Estimates for ideal, clean interfaces

ML-r2SCAN+rVV10 predicts that tetragonal CdZnTe2(001) [zincblende (100)]/cubic ZnTe(100) has an ideal work of separation of 0.68 J/m^2.
ML-r2SCAN+rVV10 predicts that P-3m1 Er2O2Se(01-11) on Pbca ZnAs(001) has an ideal work of separation of 0.69 J/m^2.
ML-r2SCAN+rVV10 predicts that R-3m HgIn(11-20) on I-42d CuPN2(100) (remark: this method failed a lab check: work of separation) has an ideal work of separation of 1.88 J/m^2.
ML-r2SCAN+rVV10 predicts that the interface between AgMg(110) and ZrO2(001) (baddeleyite type) (remark: this method failed a lab check: a work of adhesion's change between two substrates) has an ideal work of separation of 1.16 J/m^2.
ML-r2SCAN+rVV10 predicts that tetragonal SnO2(110)/monoclinic HfSe3(001) has an ideal work of separation of 0.34 J/m^2.
ML-r2SCAN+rVV10 gives the interface between Sr(111) and anti-anatase-type Mo2N(100) (remark: this method has passed no lab check, and failed one on pairs that react) an ideal work of separation of 1.76 J/m^2.
ML-r2SCAN+rVV10 predicts that cubic ThP(100)/cubic AgBr(100) (remark: this method failed a lab check: work of separation) has an ideal work of separation of 1.5 J/m^2.
ML-r2SCAN+rVV10 predicts that tetragonal YSi2(103)/hexagonal Be(0001) has an ideal work of separation of 1.72 J/m^2.
ML-r2SCAN+rVV10 predicts that orthorhombic ZrGe(010)/cubic GaP(100) (remark: this method failed a lab check: work of separation) has an ideal work of separation of 1.86 J/m^2.
ML-r2SCAN+rVV10 predicts that Fm-3m Ag(100) on Fm-3m CaTe(100) (remark: this method failed a lab check: work of separation) has an ideal work of separation of 0.84 J/m^2.
ML-r2SCAN+rVV10 predicts that cubic Fe(100)/cubic SnF3(100) (remark: this method failed a lab check: work of separation) has an ideal work of separation of 1.04 J/m^2.
ML-r2SCAN+rVV10 gives cubic ZrC(100)/cubic PrHg(110) an ideal work of separation of 1.8 J/m^2.
ML-r2SCAN+rVV10 gives tetragonal AgGaSe2(110)/tetragonal KInTe2(110) an ideal work of separation of 0.78 J/m^2.
ML-r2SCAN+rVV10 gives tetragonal Ti4O5(101)/rhombohedral Ba2NF(0001) (remark: this method failed a lab check: work of separation) an ideal work of separation of 1.49 J/m^2.
ML-r2SCAN+rVV10 gives cubic CaO(100)/tetragonal MgTa2O6(100) an ideal work of separation of 0.58 J/m^2.
ML-r2SCAN+rVV10 gives orthorhombic K2S3(010)/cubic KBr(100) an ideal work of separation of 0.3 J/m^2.
ML-r2SCAN+rVV10 gives cubic LaB6(111)/trigonal CaI2(0001) (remark: this method failed a lab check: work of separation) an ideal work of separation of 0.27 J/m^2.
ML-r2SCAN+rVV10 predicts that the interface between TiAl(101) and scheelite-type HfGeO4(001) (remark: this method failed a lab check: a work of adhesion's change between two substrates) has an ideal work of separation of 2.82 J/m^2.
ML-r2SCAN+rVV10 gives Pm-3m HoRh(110) on P41212 SiO2(001) (remark: this method failed a lab check: work of separation) an ideal work of separation of 2.87 J/m^2.
ML-r2SCAN+rVV10 gives W(110) [Im-3m]/rhombohedral CaSnF6(01-12) (remark: this method failed a lab check: work of separation) an ideal work of separation of 0.67 J/m^2.
ML-r2SCAN+rVV10 gives tetragonal Ag2ZnSnS4(103)/orthorhombic CdP2(100) an ideal work of separation of 0.8 J/m^2.
ML-r2SCAN+rVV10 gives hexagonal WC(10-10)/tetragonal BaWO4(001) (remark: this method failed a lab check: work of separation) an ideal work of separation of 0.5 J/m^2.
ML-r2SCAN+rVV10 gives rhombohedral Bi3Se4(0001)/tetragonal Y2BiO2(103) an ideal work of separation of 0.84 J/m^2.
ML-r2SCAN+rVV10 gives Pm-3m ScPd3(110) on Cmcm ScSi(010) an ideal work of separation of 3.89 J/m^2.